Estimates, from a fitted model

For each compound: ML-estimated band gap [eV]; ML-estimated melting point T_m [K]; ML-estimated formation energy [eV/atom]; ML-estimated static dielectric constant; ML-estimated Debye temperature θ_D [kelvin]
Ag5Se2Br 0.9 970 -0.22 16.1 144
aluminum indium oxide (Al0.5In1.5O3) 3.6 2100 -2.28 10.7 486
Ga0.7Fe0.3Br3O9 3.0 570 -0.33 7.6 257
Zn0.54Mn0.46SiN2 3.8 1800 -1.03 10.1 691
barium manganese cobalt selenide (BaMn1.7363Co0.0537Se3) (Pnma, orthorhombic) 1.8 1500 -1.40 13.9 218
lithium rhenium hydride (Li2ReH9) 5.0 550 -0.20 7.9 367
Tl2Si0.3Ge0.7Se3 1.5 730 -0.41 21.5 125
Cu3NbS3.5Se0.5 2.5 1400 -0.70 6.4 288
Sr2Bi2S3O2 (P2_1/c, monoclinic) 1.8 1300 -1.65 39.6 216
cesium manganese indium telluride (Cs7Mn6InTe11) 1.8 1100 -0.91 9.0 131
Cs2Ca3(Nb2O7)2 3.6 1800 -3.00 49.5 402
SrAlInGeP4 1.9 1400 -0.61 14.5 331
Al6SbP5 1.9 1900 -0.69 10.5 455
La3ZnHgGe2As7 0.46 1300 -0.78 24.1 260
Ge4GaC2S 1.8 1200 0.01 12.6 401
Ti0.9Zr0.1CdO3 3.5 1600 -2.56 66 467
CsEuAs0.95Sb0.05S3 1.7 1100 -1.38 10.3 180
calcium neodymium cobalt oxide (CaNd2CoO5) 2.3 2100 -3.05 22.7 398
In2Al2SiSe4 1.9 1000 -0.71 14.7 211
lutetium praseodymium vanadium oxide (Lu0.34Pr0.66VO4) 3.4 2000 -3.13 11.7 389
Li2SrSiS4 4.3 1400 -1.60 10.0 349
ScOI 3.4 1700 -2.81 11.1 247
ZrO1.4S0.6 3.8 2300 -3.27 16.8 494
AsSnSe3 1.3 770 -0.30 31.5 181